NiBSb2 [Cmmm, orthorhombic] | ML-r2SCAN+rVV10 | incompressibility 66 GPa